N5Te (P-3)
functional: ML-r2SCAN meta-GGA
cohesive energy per atom: 3.68 eV/atom

YGeAgSi2 (I-4m2, tetragonal)
functional: ML-r2SCAN meta-GGA
imaginary part of the dielectric constant due to interband transitions at 1.25 eV: 31.7